Q: What does ML-r²SCAN+U give for V7Ga8PO28 (P1) (at 300 K)?
A: The volumetric specific heat at constant volume is 2.43 MJ/(m³ K).

Q: What does ML-r²SCAN give for TaBS4 (No. 141) (at 300 K)?
A: The volumetric specific heat at constant volume is 1.91 MJ/(m³ K).

Task: estimate the ML-r²SCAN result for Ba3SrSb2O9 (No. 2) (at 300 K).
Answer: volumetric specific heat at constant volume 2.10 MJ/(m³ K)

Task: estimate the ML-r²SCAN result for LaAgO2 (No. 166) (at 300 K).
Answer: volumetric specific heat at constant volume 1.82 MJ/(m³ K)